Estimated by a model fitted to DFT

- Sb (0001) on Ni2Ge (001): ML-estimated r2SCAN+rVV10 ideal work of separation (W_sep) 1.67 J m-2
- Fm-3m Na2Se(111) on F-43m CdSe(110): ML-estimated r2SCAN+rVV10 ideal work of separation (W_sep) 0.37 J m-2